Surrogate-model predictions

Crystal, Theory, Remark, Ideal work of separation [J/m²]
hexagonal Ni3N(10-11) covered by hexagonal AuSn(0001), ML-r2SCAN+rVV10, -, 3.2
monoclinic Ga2O3(100) covered by trigonal CaCd2Sb2(0001), ML-r2SCAN+rVV10, -, 0.52
monoclinic Cu2SiS3(010) covered by rhombohedral BaTiF6(11-20), ML-r2SCAN+rVV10, -, 0.29
tetragonal Cu2CdSiTe4(001) covered by tetragonal Sr2TiO4(001), ML-r2SCAN+rVV10, -, 0.61
tetragonal BiOI(001) covered by cubic CuBr(100), ML-r2SCAN+rVV10, -, 0.38
monoclinic HfZrO4(001) [ferroelectric hafnia (100)] covered by NaCl-type HoN(100), ML-r2SCAN+rVV10, -, 1.84
hexagonal YB2(10-11) covered by tetragonal Pd4Se(001), ML-r2SCAN+rVV10, -, 3.96
orthorhombic Pd3S(001) covered by cubic CoAl(100), ML-r2SCAN+rVV10, -, 3.76
Ta(110) on SiO2(111) (α-cristobalite structure), ML-r2SCAN+rVV10, this method failed a lab check: a work of adhesion's change between two substrates, 1.41
Fddd Ag2SO4(011) on Pnma LaLuO3(100), ML-r2SCAN+rVV10, -, 1.46
Fm-3m ThN(111) on R-3m Ca2PI(10-14), ML-r2SCAN+rVV10, this method failed a lab check: work of separation, 0.91
rhombohedral RbErO2(10-14) covered by tetragonal HfO2(100), ML-r2SCAN+rVV10, -, 1.64
C49 ZrSi2(021) covered by orthorhombic YSi(010), ML-r2SCAN+rVV10, -, 2.13
Ir(111) on Ta3N5(011) (pseudobrookite structure), ML-r2SCAN+rVV10, this method failed its lab check, 1.92
β′-NbRu(101) covered by CsCl-type NdCd(100), ML-r2SCAN+rVV10, -, 3.04
interface between K(110) and wolframite-structured MgWO4(010), ML-r2SCAN+rVV10, this method failed a lab check: a work of adhesion's change between two substrates, 0.56